ML estimates for materials that may not exist.

compound & symmetry & system & functional & result \\
\hline
Ba$_2$Np$_3$S$_2$N$_6$ & P6$_3$22 & at 300 K & ML-r2SCAN+rVV10 & monoisotopic lattice thermal conductivity 3.7 W/mK \\
Y$_2$HfSe$_5$ & Pnma & at 300 K & ML-r2SCAN meta-GGA & monoisotopic lattice thermal conductivity 2.04 W/mK \\
Gd2YTi4Cu2O15 & Pc & at 300 K & ML-r2SCAN meta-GGA & monoisotopic lattice thermal conductivity 2.99 W/mK \\
Cd$_2$NI & Pbam & - & ML-r2SCAN+rVV10 & direction-averaged phonon thermal conductivity of the isotopically pure crystal at 300 K from the Boltzmann transport equation with r2SCAN 1.14 W/mK \\
Ni3ScCoO6 & R3m & at 300 K & ML-r2SCAN meta-GGA & monoisotopic lattice thermal conductivity 21.5 W/mK \\
Si$_3$As$_2$Se$_3$ & P1 & - & ML-r2SCAN meta-GGA & direction-averaged phonon thermal conductivity of the isotopically pure crystal at 300 K from the Boltzmann transport equation with r2SCAN 7.0 W/mK \\
Li3LaMgCdTe5 & P2 & at 300 K & ML-r2SCAN+rVV10 & monoisotopic lattice thermal conductivity 1.75 W/mK \\
Sc$_2$SnS$_5$ & Pbam & temperature: 300 & ML-r2SCAN meta-GGA & direction-averaged phonon thermal conductivity of the isotopically pure crystal at 300 K from the Boltzmann transport equation with r2SCAN 4.9 W/mK \\
ZnAu$_2$(SO$_4$)$_4$ & Fdd2 & - & ML-r2SCAN meta-GGA & direction-averaged phonon thermal conductivity of the isotopically pure crystal at 300 K from the Boltzmann transport equation with r2SCAN 1.18 W/mK \\
Ca$_2$AlAsO$_6$ & P2$_1$/c & at 300 K & ML-r2SCAN meta-GGA & monoisotopic lattice thermal conductivity 8.5 W/mK \\
Ca$_2$ScAsS$_2$ & I4/mmm & at 300 K & ML-r2SCAN+rVV10 & monoisotopic lattice thermal conductivity 8.7 W/mK \\
Mn$_2$PdS$_6$ & P$\bar{3}$1m & at 300 K & ML-r2SCAN+U+rVV10 & monoisotopic lattice thermal conductivity 37 W/mK \\